a-(CaO)₀.₅₉(SiO₂)₀.₄₁ | ML-r²SCAN+rVV10 (remark: a learned potential made the glass) | formation energy: -3.2 eV/atom
RuAl (110) in contact with Si-terminated X1 oxyorthosilicate-type La₂SiO₅ (010) | ML-r²SCAN+rVV10 with HSE06 band edges | electron barrier: 2.2 eV
monoclinic CsIn(HPO₄)₂ (space group #15) | ML-r²SCAN | predicted band gap: 5.1 eV
orthorhombic BaY₂S₄ (space group #63) | ML-r²SCAN+rVV10 | bulk modulus: 67 GPa
tetragonal Ag₃Ta₇O₁₉ (space group #139) | ML-r²SCAN+rVV10 | hole mass: 4 m_e
tetragonal Ba₂SrO₃ (space group #139), (110) surface plane, from the bulk band edges | ML-HSE | ionization potential: 4.0 eV
orthorhombic V₂F₅ (space group #65) | ML-r²SCAN+U | predicted band gap: 0.0 eV
hcp Er (10-11)/orthorhombic FeP₂ (010) interface | ML-r²SCAN+rVV10 with HSE06 band edges (remark: this method failed a lab check; 4f levels left out) | electron barrier: 0.4 eV